ML-r²SCAN gives Bi5Os2O12 (space group C2/m) an estimated band-gap energy of 0.12 eV.

ML-r²SCAN predicts that SnPd5Tb (space group P4/mmm, no. 123) (remark: 4f levels left out) has an estimated band-gap energy of 0.00 eV.

ML-r²SCAN+U predicts that WMnLaCaO6 (space group Pc, no. 7) has an estimated band-gap energy of 1.71 eV.

ML-r²SCAN+rVV10 predicts that Ni3CdS4 (space group Pca2_1, no. 29) has an estimated band-gap energy of 0.11 eV.

ML-r²SCAN gives Ag2Ga2In3ZnBa6 (space group Amm2, no. 38) an estimated band-gap energy of 0.00 eV.

ML-r²SCAN gives PbB4Te8 (space group R-3m, no. 166) an estimated band-gap energy of 0.00 eV.

ML-r²SCAN+U predicts that PuBiNa2O6 (space group P4_2mc, no. 105) has an estimated band-gap energy of 1.39 eV.

ML-r²SCAN+U gives Mn7SiO12 (space group Pa-3) an estimated band-gap energy of 0.07 eV.

ML-r²SCAN+rVV10 gives Co3Li2SbO8 (space group P6_3mc, no. 186) an estimated band-gap energy of 1.59 eV.

ML-r²SCAN predicts that Sc2BS (space group R-3m, no. 166) has an estimated band-gap energy of 0.00 eV.

ML-r²SCAN+U gives CuIr2O6 (space group P42/mnm) an estimated band-gap energy of 0.00 eV.

ML-r²SCAN gives AgZn3Ta3Sr2O11 (space group P-3c1, no. 165) an estimated band-gap energy of 0.00 eV.